Predictions of a model fitted to DFT for real and hypothetical materials (not first-principles results).

Crystal & Space group & Method & Bulk modulus B [GPa] \\
\hline
Y$_{3}$Pd$_{7}$Au$_{2}$ & R3m, no. 160 & ML-r2SCAN & 137 \\
Sr$_{2}$Ca$_{2}$ScInBi$_{6}$ & C2/c, no. 15 & ML-r2SCAN+rVV10 & 41.4 \\